Surrogate-model predictions

Q: What does surrogate r2SCAN+rVV10 give for the LaMg (110)/Bi2Al4O9 (010) interface (remark: this method failed a lab check: work of separation)?
A: The work of separation is 2.74 J/m^2.

Q: What does surrogate r2SCAN+rVV10 give for the K (110)/Cu2SnTe3 (101) interface?
A: The work of separation is 0.88 J/m^2.